Predictions of a model fitted to DFT for real and hypothetical materials (not simulated directly)

## Be1 Ga1 Si1 Zr2 (R3)
ML-r2SCAN meta-GGA results
Fermi velocity v_F (rms): 4.12 ×10⁵ m/s

## As9 Ga2 Mg3 S21 Tl3 (P21)
ML-r²SCAN and PBEsol+U results
effective d_33 along the optimum direction: 9.0 pC/N

## Ag1 Au1 Cl6 Ni1 (C2/m), at 300 kelvin
ML-r²SCAN+U results
median phonon lifetime (heat-carrying modes): 8.1 ps

## Au2 Cu1 Ga3 (Cmmm)
ML-r2SCAN meta-GGA results
Debye characteristic temperature: 177 K